hexagonal Co(0001)/triclinic HfZrO₄(110) [baddeleyite (110)] interface / ML-r2SCAN+rVV10 (remark: this method failed a lab check) / work of separation 1.53 J/m2
RbErO₂(0001) on top of hexagonal Si₃N₄(101̄0) / ML-r2SCAN+rVV10 with HSE06 band edges (remark: 4f levels left out) / valence band discontinuity ΔE_v (positive if higher in RbErO₂) 2.83 eV
TiPd₃O₈ [Immm], O diffusion via vacancies, path: the easiest / ML-r2SCAN on a learned potential's paths / migration energy barrier 1.36 eV
CsTiMoO4(AsO4) [P3] / ML-r2SCAN meta-GGA / ε_∞ 3.16
Ba₃Y₂Hf₆Al₂Ge₈ [Amm2] / ML-DFT (PBEsol) / resistivity ρ at 300 K 74 μΩ-cm
Sc₂TiAlN [P4/mmm], (103) face / ML-r2SCAN meta-GGA / meta-GGA (r2SCAN) adsorption energy for *O -3.64 eV
Ca3InN3 [Cmcm], at 300 K / ML-r2SCAN meta-GGA / phonon thermal conductivity of the isotopically pure crystal 5.4 W m⁻¹ K⁻¹
Sr2SiSn6Pd14 [Cm] / ML-r2SCAN meta-GGA / E_f -0.60 eV/atom